Estimates, from a fitted model

# ML-estimated Debye temperature [K]; ML-estimated volume per atom [Å³]
LaFePO0.8F0.2 | 357 16.86
MnTa2Mo | 329 15.79
GeC (germanium carbide) | 741 11.92
Yb4Si6Pt7 | 227 16.86
TbCdCu4 | 278 15.68
Be2ZnGeO5 | 621 9.83
Ti2KS | 323 21.8
HfV2Bi4 | 164 24.1
FePd2Se2 (space group P2_1/m) | 220 16.69
KFe1.39Co0.61As2 | 247 20.2
Cu3NaMn2S6 | 285 18.12
DyAs2Pt (space group Pnma) | 251 19.27
Ir2P2Sr | 268 18.57
HoAuPd4 | 256 16.79
NbAl1.19Cu0.81 | 435 15.09
CeW2Si2 | 314 17.79